Machine-learning estimates, not calculations

When an orthorhombic Sc2Se3(001)/B3 AlSb(110) junction is calculated with ML-predicted r2SCAN+rVV10, the interface separation energy is 0.5 J m⁻².
When a hexagonal CrSb(0001)/cubic Mo3Ga(111) junction is calculated with ML-predicted r2SCAN+rVV10, the interface separation energy is 4.2 J m⁻².